ML estimates (not first-principles results)

## TlNaRuF6 (C2)
ML-r²SCAN shifted to the HSE06 gap results
estimated absorption onset energy minus bandgap: 0.048 eV